# Values estimated by a neural network for materials that may not exist (not first-principles results)

monolayer MoSi2N4 on MoSi2(110); ML-r²SCAN+rVV10; unrelaxed W_sep 0.4 J/m2
monolayer SnSe2 contacted by Cu(100); ML-r²SCAN+rVV10; unrelaxed W_sep 3.1 J/m2
monolayer PbI2 contacted by Nb(100); ML-r²SCAN+rVV10; unrelaxed W_sep 2.6 J/m2
monolayer HfS2 contacted by Al(110); ML-r²SCAN+rVV10; unrelaxed W_sep 0.7 J/m2